{"formula": "CaNi12B6", "sg": "R-3m", "xc": "ML-r²SCAN, quasi-harmonic to first order", "mean linear thermal expansion at 300 K by r2SCAN [10⁻⁶/K]": 9.3}